ML-r2SCAN+rVV10 with HSE06 band edges gives a NiSb(101̄1)/GeS(100) Schottky contact (remark: this method failed a lab check) an n-type SBH of 0.83 eV.
an ML model of the study of adsorption in HSE06+D4 (starting from r2SCAN's structures) gives a (0001) slab of Er₂CTe in P6₃/mmc an energy of adsorption of sulfur from D4-corrected HSE06 of -2.81 eV.
ML-r2SCAN predicts that a film of crystalline Mo₃Zn on amorphous ZrO₂ (remark: a learned potential made the glass) has a work per unit area to separate the interface without relaxation of 2.39 J m⁻².
ML-r2SCAN gives Ta7Ru6Si8 in P6/m an ω_p of 1.86 eV.